Sr2Ca3LaCo2Zn4Si6 in C2/m, (10-1)-oriented surface
functional: ML-r2SCAN
surface energy: 0.98 J/m²

Ba3Ca3Ag4 in Amm2, (001) surface
functional: ML-r2SCAN
surface energy: 0.42 J/m²

RuSr/HfO2 stack
functional: ML-r2SCAN
remark: a learned potential made the glass
unrelaxed Wad: 2.33 J/m²

Mg2Mn(VO4)2 in P2_1/c, Vac_Mg migration, ion charge: 2, path: the easiest
functional: ML-r²SCAN+U on a learned potential's paths
diffusion energy barrier: 1.30 eV

Sr2Zn2O2SeTe in P3m1, Se vacancy
functional: ML-DD-RSH-CAM
remark: further charges may be stable
ε(-1/0) − Ev: 2.75 eV

CrIn in I4_1/amd, (112)-oriented surface
functional: ML-RPBE
E_ads of OH (RPBE): -0.57 eV

C in P63/mmc, dilute Ti solute
functional: ML-r²SCAN+rVV10
ΔH_sol (elemental solute reference): 4.46 eV

amorphous Al0.6In0.4O1.29N0.14 on AlGaAs2
functional: ML-r²SCAN with hybrid band edges
remark: a learned potential made the glass; this method failed a lab check
CBM of Al0.6In0.4O1.29N0.14 relative to AlGaAs2: -0.71 eV

Ni2Ir3 in P21
functional: ML-r2SCAN
bulk elastic modulus: 299 GPa

PbFCl-type NdSF (001)/tetragonal K2HgO2 (001) interface
functional: ML-r²SCAN+rVV10 with HSE06 band edges
remark: 4f levels left out
VBM of NdSF relative to K2HgO2: -1.67 eV

ZnFeLaO4 in Imma
functional: ML-r2SCAN
modulus of rigidity: 51 GPa

MoRuSi in Pnma
functional: ML-r2SCAN
ΔEf: -0.41 eV/atom

Nb16InPbY6N8 in P-6m2
functional: ML-r2SCAN
bulk elastic modulus: 163 GPa

glassy Al11Sb55Te34 (at.%)
functional: ML-r²SCAN+rVV10
remark: a learned potential made the glass
Young modulus: 28.5 GPa

wurtz-kesterite Ag2CdSnS4, Sb replacing Sn
functional: ML-r²SCAN+rVV10 with HSE06 band edges
remark: further charges may be stable
ε(0/+1) − Ev: 1.15 eV

Zr3Zn2Ni2Sb3 in Pbca
functional: ML-r²SCAN+rVV10
ΔEf: -0.60 eV/atom

glassy Si0.92Zr0.08O0.82N0.79
functional: ML-r²SCAN with HSE06's shift
remark: a learned potential made the glass; this method failed a lab check
estimated Tauc gap: 3.93 eV

Ca7Mg7Al4Si4 in Amm2
functional: ML-PBEsol
modulus of rigidity: 32.2 GPa

Sr2MgN2 in Ibam, (110)-oriented surface, from the bulk band edges
functional: ML-r2SCAN
ionization energy: 1.89 eV

HoAgS2 in C2
functional: ML-HSE06+D3
ΔEf: -1.54 eV/atom

ScC7N8 in Cm, (010)-oriented surface
functional: ML-r²SCAN+rVV10
surface energy: 0.25 J/m²

MnIn10 in P2_1/m
functional: ML-r2SCAN
remark: without LO-TO splitting
highest phonon wavenumber at q = 0 (without LO–TO splitting): 174 cm-1

Sr2CaSi6 in P6/mmm, (21-31) surface
functional: ML-r2SCAN
WF: 3.50 eV

SiSnHfO6 in Pc
functional: ML-r2SCAN
ΔEf: -2.80 eV/atom